Estimates, from a fitted model

# ML-estimated band gap [electron-volts]; ML-estimated Debye temperature θ_D [K]; ML-estimated formation enthalpy [eV/atom]
Al0.35Y0.65N = 3.1, 528, -1.72
Cu1.6Mg0.4O = 2.1, 311, -1.09
KNb0.55Ta0.45O3 (Amm2) = 3.3, 483, -2.86
Mn0.89Al0.11O = 3.8, 506, -2.18
CsCu = 2.4, 96.6, 0.10
Mg0.2Cd0.8Te (P3m1) = 1.8, 159, -0.61
Zn0.33Mn2.67O4 = 2.2, 494, -2.02
ZrS1.72Se0.28 = 1.5, 266, -1.73
BaNb2Rb2Te11 = 0.8, 145, -0.70
Cd3S2Br2 = 2.7, 175, -0.87
Cs2SnBr5.16Cl0.84 = 3.1, 116, -1.53
Cu3MnTa2O9 = 2.0, 374, -2.06
Sr3MgSb2O9 = 4.3, 466, -2.66
Sr2Ca3P3.8As0.2 = 1.6, 332, -1.28
CaCe2PtO5 = 2.1, 352, -3.02
RbEuGeSe4 (P21, no. 4) = 1.4, 158, -1.23
YAg0.85Cu0.15ZrS4 = 1.7, 262, -1.65
KInP4O12 (P21) = 5.5, 412, -2.42
BaBiO4.7S0.3N = 3.0, 224, -1.56
K6Ta2.9Nb1.1S22 = 1.9, 199, -0.99
FeZnRhO4 = 1.7, 468, -1.50
MgAg2GeS4 = 2.7, 247, -0.66
Fe2AlP3O12 = 3.1, 556, -2.44
Cd0.8Zn0.2SiAs2 = 1.6, 288, -0.21